Estimated by a model fitted to DFT

At the ML-predicted r²SCAN+rVV10 level, Pm-3m ScPt3(100) on I4/mmm WSi2(110) shows a work per unit area to separate the interface into two free surfaces of 4.47 J/m².